All results below come from a machine-learned surrogate that estimates what the named method would give; none is a calculation or measurement. Some random noise has been added.

The entry for the NiAl (110)/CoSi$_2$ (110) boundary decorated with O impurities at 4.2e14 cm⁻² (remark: this method has passed no lab check, and failed one on pairs that react) records the ML-predicted r2SCAN+rVV10 interfacial work of separation (both surfaces relaxed, impurity retained by the one that binds it more strongly) as 1.9 J/m2.
As for the B_i–Sb_Se center in zinc-blende ZnSe, the binding energy (positive if they attract) (between neutral defects) with ML-predicted DFT-HSE06 comes out at 2.5 eV.
The ML-predicted DFT-HSE06 functional places the binding energy (positive if they attract) (between neutral defects) for the S–La complex (S_i–La_C) in diamond (C) at 3.4 eV.
This section concerns a substitutional C impurity at the B site next to a substitutional H impurity at the N site in h-BN, whose pair binding energy (positive means attraction) for neutral pair from neutral constituents in ML-predicted DFT-HSE06 is 3.7 eV.
The relaxed separation work (lower of the values for leaving the impurity on the film or on the substrate) obtained with ML-predicted r2SCAN+rVV10 for NiGe (111) covered first with Cl at a dose of 8.6e14 cm^-2 and then with Cu (111) (remark: this method has passed no lab check, and failed one on pairs that react) is about 0.7 J/m2.
The value we adopt for the ML-predicted DFT-r2SCAN segregation energy of Bi at a site normally held by Si at the SiGe (100) face beneath a layer of Pd (remark: an idealized interface) is -1.2 eV.
Turning to the a-Ho$_{0.7}$Si$_{0.3}$O$_{1.41}$N$_{0.16}$/Ge (100) heterointerface hosting an interstitial Zr atom (remark: an idealized interface; a learned potential made the glass), the ML-predicted DFT-r2SCAN dopant segregation energy amounts to about -5.4 eV.
With ML-predicted DFT-r2SCAN, the interfacial dopant segregation energy for the B interstitial in the interfacial region of ScNi$_2$Ga/Ge (100) (remark: an idealized interface) is -2.54 eV.
In ML-predicted DFT-HSE06, the E_b for neutral pair from neutral constituents (positive means attraction) associated with P on Mo's site next to Zr on Mo's site in 2H-MoS2 (P63/mmc) is 0.1 eV.
Based on ML-predicted DFT-r2SCAN, the interfacial dopant segregation energy for Pt at an interstitial site at an interface site in the a-Al$_{0.6}$Nd$_{0.4}$O$_{1.5}$/Si (100) stack (remark: an idealized interface; a learned potential made the glass) is estimated at -0.3 eV.
For reference, the ML-predicted DFT-HSE06 binding energy (positive if they attract) (between neutral defects) for a nearest-neighbor Cr_Ge–W_i pair in diamond-cubic germanium is about 2.8 eV.
As for the Se_Si-F_i complex in silicon, the binding energy (positive if they attract) (between neutral defects) with ML-predicted DFT-HSE06 comes out at about 1.9 eV.
When one Fe atom in an interstitial position at the interface of Ge (110) with an overlayer of NbIr$_3$ (remark: an idealized interface) is treated with ML-predicted DFT-r2SCAN, the segregation energy (negative when the best interface site is more stable than a site inside the semiconductor) is -2.2 eV.
